| Compound | Symmetry | Method | Elastic shear modulus [GPa] |
|---|---|---|---|
| Bi4CuS2 | Cmcm | ML-r²SCAN | 12.7 |
| Sc17TaMo2IrO36 | P1, triclinic | ML-r²SCAN | 75 |
| Ti4As2N3 | P63/mmc, hexagonal | ML-r²SCAN | 64 |
| KSn4(AsO4)3 | R3c, rhombohedral | ML-r²SCAN | 11.4 |
| BaOCF | Pna21, orthorhombic | ML-r2SCAN+rVV10 | 18.8 |
| VTc2Se4 | C2, monoclinic | ML-r2SCAN+rVV10 | 36.7 |
| LiBaIn4As5 | I-4, tetragonal | ML-r²SCAN | 25.3 |
| Co8Si4Ni3Sb2C | Cm, monoclinic | ML-r²SCAN | 79 |
| Ti30N31 | P3m1 | ML-r²SCAN | 196 |
| Pd9W3Si4 | Pm-3m, cubic | ML-r²SCAN | 78 |
| RhZnAl2 | R-3m | ML-r²SCAN | 60 |
| LaZn2P2 | P-3m1 | ML-r²SCAN | 42.8 |